Ni5Ir2Ti in Fmmm
functional: ML-r²SCAN
magnetic polarization J: 0.36 T

Y2Pt3WSi4 in P42mc
functional: ML-r²SCAN
second-order elastic constant C13: 134 GPa

SrAg2SiSe3Te in P1
functional: ML-r2SCAN+rVV10
A^U: 0.9

Ag6SbBi in P-6m2
functional: ML-r²SCAN
ε″ (interband, 0.75 eV): 49

cubic ScSe(100)/cubic Cu3TaSe4(100)
functional: ML-r2SCAN+rVV10
closest atomic contact across the interface: 2.4 angstrom

Zr2NbPt in P4/mmm
functional: ML-r²SCAN
reflectance R(λ_dip): 51 %

Y(0001) on V-ended V3Si(111) (A15 structure)
functional: ML-r2SCAN+rVV10
remark: this method failed a lab check
W_ad (capped at 2γ_metal): 2.4 J/m²

Rb2Na3Sm5Te10 in R-3m
functional: ML-r2SCAN+rVV10 shifted to the HSE06 gap
refractive index at 589 nm: 2.9